ML-r²SCAN predicts that the (001) surface plane of triclinic sodium trivanadate [P-1] (from the bulk band edges) has an IP of 7.04 eV.

ML-r²SCAN predicts that the (102) surface of SmMg2H7 [P41212] (from the bulk band edges) (remark: 4f levels left out) has an IP of 5.53 eV.

ML-r²SCAN predicts that the (100) surface plane of orthorhombic AlNaSi5 [Cmc21] (from the bulk band edges) has an IP of 4.08 eV.

ML-HSE predicts that the (01-18) surface plane of rhombohedral diindium trisulfide [R-3m] (from the bulk band edges) has an IP of 6.69 eV.

ML-r²SCAN predicts that the (010) surface of Ca(GaH4)2 [Fddd] (from the bulk band edges) has an IP of 7.07 eV.

ML-r2SCAN+U predicts that the (001) surface of W(PO4)F [C2/c] (from the bulk band edges) has an IP of 7.67 eV.

ML-r2SCAN+U gives the (010) surface plane of triclinic CaBO3 [P-1] (from the bulk band edges) an IP of 5.94 eV.

ML-HSE gives the (100) surface plane of monoclinic chlorine monofluoride [P21/c] (from the bulk band edges) an IP of 8.39 eV.

ML-HSE gives the (131) surface plane of monoclinic Y2Ca9S12 [C2/m] (from the bulk band edges) an IP of 5.50 eV.

ML-r2SCAN+U predicts that the (10-11) surface of Co2NiMnO6 [P-3m1] (from the bulk band edges) has an IP of 6.42 eV.

ML-HSE predicts that the (13-3) surface plane of monoclinic Ca4SiTe2 [Cc] (from the bulk band edges) has an IP of 3.62 eV.

ML-r2SCAN+rVV10 predicts that the (001) surface of SrBi2O4 [C2/m] (from the bulk band edges) has an IP of 5.27 eV.